Machine-learning estimates, not calculations

When V3S(110) on an YPtSb(110) substrate is calculated with ML-r2SCAN+rVV10 (remark: this method failed a lab check: work of separation), the interfacial work of separation is 2.1 J/m2.

When LiCl(100) on a Tm2O2S(01-11) substrate is calculated with ML-r2SCAN+rVV10, the interfacial work of separation is 0.7 J/m2.

We ran ML-r2SCAN+rVV10 on Rh(001)/B-ended W2B(001) (CuAl2 type) (remark: this method has passed no lab check, and failed one on pairs that react) and found that its interfacial work of separation is 5.4 J/m2.

We ran ML-r2SCAN+rVV10 on Pnma SrNbO3(010) on I4/mmm Gd2BiO2(001) and found that its interfacial work of separation is 2.4 J/m2.

We ran ML-r2SCAN+rVV10 on V3Sb(100) on an YRh2(100) substrate and found that its interfacial work of separation is 4 J/m2.

We ran ML-r2SCAN+rVV10 on Al(001)/PdSi(011) (MnP type) (remark: this method has passed no lab check, and failed one on pairs that react) and found that its interfacial work of separation is 2.3 J/m2.

We ran ML-r2SCAN+rVV10 on Pm-3m TbZn(100) on P4/mmm PdHg(101) and found that its interfacial work of separation is 2.8 J/m2.

We ran ML-r2SCAN+rVV10 on hexagonal CdSe(11-20) on a Cs2PtCl6(100) substrate and found that its interfacial work of separation is 0.2 J/m2.

We ran ML-r2SCAN+rVV10 on YNi2(110) on a RbCaF3(110) substrate (remark: this method failed a lab check: work of separation) and found that its interfacial work of separation is 1 J/m2.

When FePt(001) on a Rb2Se(110) substrate is calculated with ML-r2SCAN+rVV10 (remark: this method failed a lab check: work of separation), the interfacial work of separation is 1.1 J/m2.

When Mo(110) on Ta3N5(011) (pseudobrookite structure) is calculated with ML-r2SCAN+rVV10 (remark: this method failed its lab check), the interfacial work of separation is 2.5 J/m2.

We ran ML-r2SCAN+rVV10 on CuAu(101)/Nb2C(0001) (anti-CdI2 type) (remark: this method has passed no lab check, and failed one on pairs that react) and found that its interfacial work of separation is 4 J/m2.

When Mg(10-10) on a RbO(011) substrate is calculated with ML-r2SCAN+rVV10 (remark: this method failed a lab check: work of separation), the interfacial work of separation is 0.3 J/m2.

We ran ML-r2SCAN+rVV10 on Cu(111) on a Cs2P3(100) substrate (remark: this method failed a lab check: work of separation) and found that its interfacial work of separation is 0.9 J/m2.

We ran ML-r2SCAN+rVV10 on Ga(111) on a NbB2(11-20) substrate and found that its interfacial work of separation is 2.4 J/m2.

We ran ML-r2SCAN+rVV10 on Zr5Si3(10-11) on a BaCu2S2(001) substrate (remark: this method failed a lab check: work of separation) and found that its interfacial work of separation is 3.3 J/m2.